amorphous Au59Si41 oxynitride with 49% N
functional: ML-r2SCAN with HSE06's shift
remark: a learned potential made the glass; this method failed a lab check
predicted optical band gap E_g from the Tauc plot: 2.78 eV

Ta4GeSi7 (#180)
functional: ML-r²SCAN
predicted band gap: 0.00 eV

L21 Co2ZrAl
functional: ML-r²SCAN
electrical resistivity at 300 K: 12.4 μΩ cm

Al4Si2TeO8F8 (#136)
functional: ML-r²SCAN
ε_s: 8.6

Cu2HfF8 (#97)
functional: ML-r2SCAN+U
remark: without LO-TO splitting
highest-frequency Γ mode without LO–TO splitting: 624 cm⁻¹

Sm2ErAcP4 (#10), neutral V_P, P-rich
functional: ML-r²SCAN
formation enthalpy: 2.83 eV

NaCaCuSc (100) surface (#31)
functional: ML-r²SCAN
surface energy: 0.47 J/m²

SrCuTi2O6 (#15)
functional: ML-HSE06
optical dielectric constant: 3.75